Nb4O3F9 [#5] by ML-DFT-HSE06 => electronic dielectric constant 5.23
ordered Al0.875In0.125CuS2 [#164] by ML-DFT-r2SCAN => electronic part of the relative permittivity at the r²SCAN level 6.56
AgAlGeSe4 [#82] by ML-DFT-r2SCAN => electronic part of the relative permittivity at the r²SCAN level 6.84
Pr2MgRuO6 [#14] by ML-DFT-HSE06 => electronic dielectric constant 4.77
barium metatantalate [#162] by ML-DFT-r2SCAN => electronic dielectric constant 3.66
Ni(CO3)(O2) [P1] by ML-r²SCAN+U+rVV10 and HSE06 => electronic dielectric constant 2.66
Sc2O2(PoO3) [P21/c] by ML-DFT-r2SCAN => electronic dielectric constant 4.77
Al2TeSe4 [#87] by ML-DFT-r2SCAN => electronic part of the relative permittivity at the r²SCAN level 7.94
HfO(CO3) [P-1] by ML-DFT-HSE06 => electronic dielectric constant 3.29
ZnBeO2 [I-42d] by ML-DFT-r2SCAN => electronic dielectric constant 3.57
RbMg2FeSe4 [#166] by ML-DFT-r2SCAN => electronic part of the relative permittivity at the r²SCAN level 6.62
HgZn2Te3 [#2] by ML-r²SCAN and r²SCAN+rVV10 => electronic dielectric constant 9.1